formula & space group & system & theory & valence band maximum below the vacuum level [eV] \\
\hline
tetragonal Mg$_{7}$NiO$_{8}$ & #129 & (001) slab, from the bulk band edges & ML-r²SCAN+U & 4.9 \\
tetragonal Rb$_{2}$KSbS$_{4}$ & #121 & (001) slab, from the bulk band edges & ML-r²SCAN+rVV10 & 4.8 \\
monoclinic SnSiS$_{3}$ & #12 & (001) slab, from the bulk band edges & ML-HSE06 & 5.8 \\
MgBeSe2 & I-42d & (001) surface, from the bulk band edges & ML-r2SCAN & 6.6 \\